Estimated by a model fitted to DFT

orthorhombic Rb2S3 (100) with a zinc-blende AlSb (110) overlayer; surrogate r²SCAN+rVV10; work of separation 0.78 J/m2
tetragonal BaTe2 (100) with a CsCl-type NdZn (100) overlayer; surrogate r²SCAN+rVV10 (remark: this method failed a lab check: work of separation); work of separation 1.83 J/m2
trigonal La2O3 (0001) with an α-Pa (101) overlayer; surrogate r²SCAN+rVV10 (remark: this method failed a lab check: work of separation); work of separation 2.12 J/m2
monoclinic Ni3Sn4 (001) with a cubic Ir3Ge7 (100) overlayer; surrogate r²SCAN+rVV10; work of separation 2.11 J/m2
hexagonal Zn (0001) with a tetragonal Ti5Si4 (100) overlayer; surrogate r²SCAN+rVV10; work of separation 2.48 J/m2
cubic MgAu (110) with a hexagonal Ta2GaC (0001) overlayer; surrogate r²SCAN+rVV10; work of separation 3.41 J/m2
interface between Al3Sc (111) and FeB-structured TiB (210); surrogate r²SCAN+rVV10 (remark: this method has passed no lab check, and failed one on pairs that react); work of separation 3.42 J/m2
orthorhombic BiInO3 (010) with a hexagonal Co (10-10) overlayer; surrogate r²SCAN+rVV10 (remark: this method failed a lab check: work of separation); work of separation 1.72 J/m2
I-42m V3S(110) on R-3m NaRhO2(10-14); surrogate r²SCAN+rVV10 (remark: this method failed a lab check: work of separation); work of separation 3.15 J/m2
cubic InSb (100) with a cubic LaRu2 (111) overlayer; surrogate r²SCAN+rVV10 (remark: this method failed a lab check: work of separation); work of separation 2.42 J/m2
WC-type ZrTe (10-10) with a NaCl-type ThGe (100) overlayer; surrogate r²SCAN+rVV10; work of separation 0.84 J/m2
hexagonal LaGa2 (0001) with an orthorhombic ZrGe2 (010) overlayer; surrogate r²SCAN+rVV10; work of separation 3.01 J/m2